Machine-learning estimates:

- In5Zn6 (#65): ML-r²SCAN N(E_F) 0.321 per eV per atom
- Ti12ZnAg3 (#123): ML-r²SCAN N(E_F) 0.82 per eV per atom
- Yb2Ir (P63/mmc): ML-r²SCAN N(E_F) 1.18 per eV per atom
- Sr3Pu3AlAs5Pd6 (#87): ML-r²SCAN N(E_F) 0.543 per eV per atom
- RhHf3S6 (#2): ML-r²SCAN N(E_F) 0.291 per eV per atom
- Y2Ir2Zn (#15): ML-r²SCAN N(E_F) 0.393 per eV per atom
- La6Pd13Al4 (Im-3m): ML-r²SCAN N(E_F) 0.399 per eV per atom
- V6SnAs (#200): ML-r²SCAN N(E_F) 0.89 per eV per atom
- TaPt5 (#65): ML-r²SCAN N(E_F) 0.650 per eV per atom
- Sc3NbNi12 (P4/mmm): ML-r²SCAN N(E_F) 0.342 per eV per atom
- Ta2Sn9Cu (#123): ML-r²SCAN N(E_F) 0.477 per eV per atom
- ZrCrGaC (#164): ML-r²SCAN N(E_F) 0.320 per eV per atom
- AgInAl2 (#187): ML-r²SCAN N(E_F) 0.345 per eV per atom
- Ca5Zn2Pb (#140): ML-r²SCAN N(E_F) 0.679 per eV per atom
- CaRhIrMg2 (I-4m2): ML-r²SCAN N(E_F) 0.370 per eV per atom
- Fe2Ni6Cu3 (#166): ML-r²SCAN N(E_F) 0.709 per eV per atom
- RhPtCuZn (F-43m): ML-r²SCAN N(E_F) 0.82 per eV per atom
- Pt3Au8Sn (R3m): ML-r²SCAN N(E_F) 0.380 per eV per atom
- HfCu2Ag4 (C2/m): ML-r²SCAN N(E_F) 0.362 per eV per atom
- Sr2Pd3Y4 (#12): ML-r²SCAN N(E_F) 0.75 per eV per atom
- Pd5TiZn4 (#123): ML-r²SCAN N(E_F) 0.378 per eV per atom
- Li3Nb2B6 (#139): ML-r²SCAN N(E_F) 0.242 per eV per atom
- K2U2ZrSe6 (#12): ML-r2SCAN+rVV10 N(E_F) 0.102 per eV per atom
- AgCuAl2 (Cmcm): ML-r²SCAN N(E_F) 0.230 per eV per atom
- Ge5TiMn4 (#123): ML-r²SCAN N(E_F) 0.500 per eV per atom
- Ba2Mg9Sc4Pd3 (R-3m): ML-r²SCAN N(E_F) 0.76 per eV per atom
- YCo4Sn2 (#136): ML-r²SCAN N(E_F) 0.637 per eV per atom
- PdIr3CuN3 (Pmmm): ML-r²SCAN N(E_F) 0.424 per eV per atom
- WIr2Ga8 (#12): ML-r²SCAN N(E_F) 0.209 per eV per atom
- Ba2Cu3In4Mg (P-4m2): ML-r²SCAN N(E_F) 0.600 per eV per atom
- CaMg5Cu2 (#71): ML-r²SCAN N(E_F) 0.466 per eV per atom
- CuInAuGa (#216): ML-r²SCAN N(E_F) 0.287 per eV per atom